Machine-learning estimates, not calculations

## monoclinic HfO2, La_Hf-Li_Hf complex
estimated HSE06 results
binding energy (positive if they attract) (La_Hf(0) + Li_Hf(+1) → La_Hf–Li_Hf(+1)): 1.32 eV